Surrogate-model predictions (not calculations)

With ML-r2SCAN+rVV10, we obtain for orthorhombic Mg3SrS4 (Pmn2_1) an average electron effective mass of 0.32 mₑ.
Calculations on trigonal SrMo2O7 (P3_2) with ML-r2SCAN yield an average electron effective mass of 5.6 mₑ.
With ML-r2SCAN+rVV10, we obtain for trigonal NaYMgCl6 (P-31c) an average electron effective mass of 3.8 mₑ.
With ML-r2SCAN+U+rVV10, we obtain for monoclinic Ba4YCo3O12 (Cm) an average electron effective mass of 14.0 mₑ.
With ML-r2SCAN, we obtain for tetragonal K4Li2TiGe4O13 (P4nc) an average electron effective mass of 0.59 mₑ.
With ML-r2SCAN+rVV10, we obtain for monoclinic InAsS3 (C2/m) an average electron effective mass of 0.35 mₑ.
With ML-r2SCAN, we obtain for orthorhombic Na12Re3TcS9Br4O3 (Pmn2_1) an average electron effective mass of 14.6 mₑ.
With ML-r2SCAN, we obtain for cubic Gd2CoRhO6 (Fm-3m) an average electron effective mass of 1.44 mₑ.
Calculations on RuLaAgFeO6 (Pc) with ML-r2SCAN+U yield an average electron effective mass of 4.0 mₑ.
Calculations on trigonal Rb2Tl2Hf5O12 (P-3) with ML-r2SCAN+rVV10 yield an average electron effective mass of 1.10 mₑ.
With ML-r2SCAN, we obtain for Na3ScPu2S6 (C2/m) an average electron effective mass of 16.5 mₑ.
Calculations on normal spinel magnesium indium sulfide with ML-HSE06 with spin-orbit coupling where it matters, over all directions yield an average electron effective mass of 0.35 mₑ.
Calculations on trigonal BaSrMg2O2Te2 (P3m1) with ML-r2SCAN yield an average electron effective mass of 0.36 mₑ.
With ML-r2SCAN+rVV10, we obtain for monoclinic Cs3CuWS5 (P2_1/m) an average electron effective mass of 3.4 mₑ.
With ML-r2SCAN+U+rVV10, we obtain for triclinic Fe8(AsO4)(PO4)7 (P1) an average electron effective mass of 34 mₑ.
With ML-r2SCAN, we obtain for monoclinic K3Sn2(SO4)2Cl3 (C2/m) an average electron effective mass of 1.46 mₑ.
Calculations on rhombohedral Mg3BeSeS3 (R3m) with ML-r2SCAN+rVV10 yield an average electron effective mass of 0.33 mₑ.
Calculations on Ba2YH8PdO10 (P1) with ML-r2SCAN yield an average electron effective mass of 10.8 mₑ.
With ML-r2SCAN, we obtain for triclinic PrTaSi2O8 (P-1) an average electron effective mass of 6.6 mₑ.
With ML-r2SCAN, we obtain for triclinic CsRbTlIn3F12 (P-1) an average electron effective mass of 1.03 mₑ.
Calculations on ZrTiV5Ga2O18 (P3) with ML-r2SCAN+U yield an average electron effective mass of 7.8 mₑ.
With ML-r2SCAN, we obtain for monoclinic K3(PF6)Br2 (C2/m) an average electron effective mass of 0.65 mₑ.
With ML-r2SCAN+rVV10, we obtain for trigonal Te15As6Se2S4 (P-3m1) an average electron effective mass of 0.204 mₑ.
With ML-r2SCAN, we obtain for monoclinic FrHfInHgF10 (P2_1) an average electron effective mass of 0.80 mₑ.
Calculations on hexagonal Nd3NiScS7 (P6_3) with ML-r2SCAN yield an average electron effective mass of 5.8 mₑ.
With ML-r2SCAN+rVV10, without spin-orbit coupling, over all directions, we obtain for monoclinic Pb17SnTi6O36 (Cm) an average electron effective mass of 1.45 mₑ.
Calculations on monoclinic HfZrRu2Sb2 (Pm) with ML-r2SCAN yield an average electron effective mass of 0.81 mₑ.
Calculations on monoclinic BiZnF5 (C2/c) with ML-r2SCAN+U yield an average electron effective mass of 1.01 mₑ.
Calculations on monoclinic MnIn2Br2F2 (C2/m) with ML-r2SCAN+U+rVV10 yield an average electron effective mass of 0.50 mₑ.
With ML-r2SCAN+U, we obtain for rhombohedral Ba4Mo2ReO12 (R-3m) an average electron effective mass of 2.8 mₑ.
Calculations on triclinic Li2SbS3 (P-1) with ML-r2SCAN yield an average electron effective mass of 0.79 mₑ.
With ML-r2SCAN+rVV10, we obtain for monoclinic La2FeTe4 (C2) an average electron effective mass of 2.67 mₑ.